Neural-network predictions for materials that may not exist:

InAlP2(001) with a PdBi2 overlayer by ML-r²SCAN -> interface energy 0.71 J/m²
LaPtCu (Pmma), (001) surface by ML-RPBE -> adsorption energy of CO by RPBE -0.89 eV
CuPd(110) on KBr(001) (rock salt structure) by ML-r2SCAN+rVV10 with HSE06 band edges -> electron barrier 2.36 eV
PdSeO3 (#12), substitutional neodymium impurity at the palladium site by ML-DD-RSH-CAM (remark: further charges may be stable; 4f levels left out) -> transition level above valence band (+1/0) 2.35 eV